# Machine-learning estimates for possibly hypothetical materials (not first-principles results)

ML-r²SCAN run on glassy Nb–Sb–Te (24 at.% Nb, 46 at.% Sb and 30 at.% Te) (remark: a learned potential made the glass) finished: DC dielectric constant = 28.8
ML-r²SCAN run on Al5HfZn6 (Cmmm) finished: compression modulus = 100 GPa
ML-r2SCAN with HSE06's shift run on glassy TiBON (31 at.% Ti, 9.8 at.% B, 24.3 at.% O and 34.9 at.% N) (remark: a learned potential made the glass; this method failed a lab check) finished: estimated Tauc band gap = 2.91 eV
ML-r²SCAN run on AlAs4Cr2K2Zn (C222) finished: modulus of rigidity = 18.5 GPa
ML-r2SCAN+rVV10 run on two-layer MnSe3 slab (remark: this method failed a lab check) finished: ideal work of separation = 0.368 J m-2
ML-r²SCAN run on Ag2InO6Sb (C2/c) finished: compression modulus = 129 GPa
ML-r2SCAN+rVV10 run on glassy HfAlSiON (20.5 at.% Hf, 12.8 at.% Al, 3.3 at.% Si, 57.1 at.% O and 6.3 at.% N) (remark: a learned potential made the glass) finished: gravimetric density = 7.14 g/cm3
ML-r²SCAN run on Mo with La in solid solution (600 K) finished: free energy of grain boundary segregation = -2.16 eV
ML-r²SCAN run on C2GeNb3 (P6_3/mmc) finished: compression modulus = 227 GPa
an ML model of a dielectric-dependent hybrid+SOC run on junction between La0.5Y0.5Sc0.25In0.75O3 and La0.5Bi0.5In0.5Y0.5O3 (substrate: Ca0.5Pb0.5HfO3(001)) (remark: this method failed a lab check) finished: E_v(La0.5Y0.5Sc0.25In0.75O3) - E_v(La0.5Bi0.5In0.5Y0.5O3) = -0.67 eV
ML-r2SCAN+U run on CoHfO4 (C2/m) (remark: without LO-TO splitting) finished: ω_max(Γ) = 794 1/cm
ML-r²SCAN run on AuO6Pt2 (Pnnm) finished: enthalpy of formation = -0.38 eV/atom